| compound | method | remark | Young's modulus [GPa] |
|---|---|---|---|
| a-Si<sub>34.9</sub>Te<sub>1.5</sub>B<sub>1.1</sub>O<sub>38.1</sub>N<sub>24.3</sub> | ML-r2SCAN+rVV10 | a learned potential made the glass | 127 |
| a-Si<sub>24.3</sub>B<sub>8.8</sub>Al<sub>2.1</sub>O<sub>64.9</sub> | ML-r2SCAN+rVV10 | a learned potential made the glass | 54 |
| a-Al<sub>16.5</sub>Si<sub>12.4</sub>La<sub>8.6</sub>O<sub>62.5</sub> | ML-r2SCAN+rVV10 | a learned potential made the glass | 90 |
| amorphous indium silicon gallium oxide (Si/(In+Si+Ga) = 0.33, Ga/(In+Si+Ga) = 0.23) | ML-r2SCAN+rVV10 | a learned potential made the glass | 92 |
| amorphous Nb65Ca20P9Li6 oxide | ML-r2SCAN+rVV10 | a learned potential made the glass | 66 |
| amorphous Si14As12Sb4Se70 | ML-r2SCAN+rVV10 | a learned potential made the glass | 13.0 |
| a-Sn<sub>16.6</sub>B<sub>8.1</sub>Zn<sub>6.6</sub>Hf<sub>5.5</sub>O<sub>63.1</sub> | ML-r2SCAN+rVV10 | a learned potential made the glass | 114 |
| amorphous Al81Ca10Si9 oxide | ML-r2SCAN+rVV10 | a learned potential made the glass | 132 |
| amorphous tellurium-sulfur (13 at.% Te and 87 at.% S) | ML-r2SCAN+rVV10 | a learned potential made the glass | 11.2 |
| amorphous zirconium-silicon-boron-hydrogen (24 at.% Zr, 16 at.% Si, 14 at.% B and 46 at.% H, mass density 2.322 g cm⁻³) | ML-r2SCAN+rVV10 | a learned potential made the glass | 146 |
| a-Bi<sub>21.3</sub>Ti<sub>9.9</sub>W<sub>4.3</sub>O<sub>64.5</sub> | ML-r2SCAN+rVV10 | a learned potential made the glass | 59 |
| a-Ge<sub>16.5</sub>Sc<sub>15</sub>La<sub>5.1</sub>O<sub>63.3</sub> | ML-r2SCAN+rVV10 | a learned potential made the glass | 96 |